ML estimates for materials that may not exist (not first-principles results):

Q: What does ML-r2SCAN+rVV10 give for amorphous (Nb2O5)0.305(Ta2O5)0.221(BaO)0.244(CaO)0.229 (remark: a learned potential made the glass)?
A: The energy of formation from the elements is -3.10 eV/atom.

Q: What does ML-r2SCAN+rVV10 give for amorphous Si61Co23Al11Mg5 oxide (remark: a learned potential made the glass)?
A: The energy of formation from the elements is -2.79 eV/atom.

Q: What does ML-r2SCAN+rVV10 give for amorphous (ZrO2)0.953(Al2O3)0.047 (remark: a learned potential made the glass)?
A: The energy of formation from the elements is -3.63 eV/atom.

Q: What does ML-r2SCAN+rVV10 give for amorphous Sb43Zn30Al14In13 oxide (remark: a learned potential made the glass)?
A: The energy of formation from the elements is -1.84 eV/atom.

Task: estimate the ML-r2SCAN result for amorphous Co38Ni38Fe12Ta12 (at.%) (remark: a learned potential made the glass).
Answer: energy of formation from the elements 0.02 eV/atom

Task: estimate the ML-r2SCAN+rVV10 result for amorphous Ge41Te15Se44 (at.%) (remark: a learned potential made the glass).
Answer: energy of formation from the elements -0.10 eV/atom

Q: What does ML-r2SCAN+rVV10 give for amorphous (TiO2)0.525(WO3)0.251(Nb2O5)0.093(GeO2)0.131 (remark: a learned potential made the glass)?
A: The energy of formation from the elements is -2.73 eV/atom.

Q: What does ML-r2SCAN+rVV10 give for amorphous Ge7Te87S6 (at.%) (remark: a learned potential made the glass)?
A: The energy of formation from the elements is 0.10 eV/atom.

Task: estimate the ML-r2SCAN result for amorphous Co80Fe10Hf10 (remark: a learned potential made the glass).
Answer: energy of formation from the elements 0.01 eV/atom

Task: estimate the ML-r2SCAN+rVV10 result for amorphous Si0.45B0.32Ga0.23O0.74N0.656 (remark: a learned potential made the glass).
Answer: energy of formation from the elements -1.73 eV/atom

Q: What does ML-r2SCAN+rVV10 give for amorphous (MgO)0.758(In2O3)0.242 (remark: a learned potential made the glass)?
A: The energy of formation from the elements is -2.34 eV/atom.

Q: What does ML-r2SCAN+rVV10 give for amorphous Ga22Ge15Te39S24 (at.%) (remark: a learned potential made the glass)?
A: The energy of formation from the elements is -0.28 eV/atom.

Task: estimate the ML-r2SCAN+rVV10 result for amorphous As17Se40S43 (at.%) (remark: a learned potential made the glass).
Answer: energy of formation from the elements 0.06 eV/atom

Q: What does ML-r2SCAN give for amorphous Mo82Bi18 (at.%) (remark: a learned potential made the glass)?
A: The energy of formation from the elements is 0.43 eV/atom.

Task: estimate the ML-r2SCAN result for amorphous Ni64Co16B20 (remark: a learned potential made the glass).
Answer: energy of formation from the elements -0.02 eV/atom

Q: What does ML-r2SCAN+rVV10 give for amorphous Sn41In35Mo16Zn8 oxide (remark: a learned potential made the glass)?
A: The energy of formation from the elements is -1.86 eV/atom.

Q: What does ML-r2SCAN+rVV10 give for amorphous (Nb2O5)0.545(Ta2O5)0.164(Al2O3)0.109(MgO)0.182 (remark: a learned potential made the glass)?
A: The energy of formation from the elements is -2.93 eV/atom.

Task: estimate the ML-r2SCAN+rVV10 result for amorphous Sn22As5Te10Se63 (at.%) (remark: a learned potential made the glass).
Answer: energy of formation from the elements -0.16 eV/atom

Task: estimate the ML-r2SCAN+rVV10 result for amorphous (Ta2O5)0.612(HfO2)0.347(Nb2O5)0.041 (remark: a learned potential made the glass).
Answer: energy of formation from the elements -3.15 eV/atom

Q: What does ML-r2SCAN+rVV10 give for amorphous (Bi2O3)0.282(ZrO2)0.538(SiO2)0.179 (remark: a learned potential made the glass)?
A: The energy of formation from the elements is -2.62 eV/atom.

Task: estimate the ML-r2SCAN+rVV10 result for amorphous (Ta2O5)0.4(La2O3)0.339(TiO2)0.261 (remark: a learned potential made the glass).
Answer: energy of formation from the elements -3.42 eV/atom

Q: What does ML-r2SCAN+rVV10 give for amorphous (ZnO)0.793(In2O3)0.117(SiO2)0.089 (remark: a learned potential made the glass)?
A: The energy of formation from the elements is -1.76 eV/atom.

Task: estimate the ML-r2SCAN+rVV10 result for amorphous Zr50Ba18Al16Y16 oxynitride with 47% N (remark: a learned potential made the glass).
Answer: energy of formation from the elements -2.56 eV/atom

Task: estimate the ML-r2SCAN+rVV10 result for amorphous Si0.78Zr0.22O0.412N1.059 (remark: a learned potential made the glass).
Answer: energy of formation from the elements -1.68 eV/atom

Q: What does ML-r2SCAN+rVV10 give for amorphous Zn37In30Sn19W14 oxide (remark: a learned potential made the glass)?
A: The energy of formation from the elements is -1.81 eV/atom.

Q: What does ML-r2SCAN+rVV10 give for amorphous C61H39 (density 1.817 g/cm³) (remark: a learned potential made the glass)?
A: The energy of formation from the elements is 0.17 eV/atom.

Task: estimate the ML-r2SCAN+rVV10 result for amorphous As3P25Te72 (at.%) (remark: a learned potential made the glass).
Answer: energy of formation from the elements 0.16 eV/atom

Q: What does ML-r2SCAN+rVV10 give for amorphous B80C20 (density 1.783 g/cm³) (remark: a learned potential made the glass)?
A: The energy of formation from the elements is 0.38 eV/atom.

Q: What does ML-r2SCAN give for amorphous Fe83Zr9B8 (at.%) (remark: a learned potential made the glass)?
A: The energy of formation from the elements is 0.07 eV/atom.

Q: What does ML-r2SCAN+rVV10 give for amorphous Ge13Sb34Te53 (at.%) (remark: a learned potential made the glass)?
A: The energy of formation from the elements is 0.03 eV/atom.

Task: estimate the ML-r2SCAN result for amorphous Co59Fe23B18 (at.%) (remark: a learned potential made the glass).
Answer: energy of formation from the elements 0.02 eV/atom

Q: What does ML-r2SCAN give for amorphous Co58Zr16Si9P17 (at.%) (remark: a learned potential made the glass)?
A: The energy of formation from the elements is -0.42 eV/atom.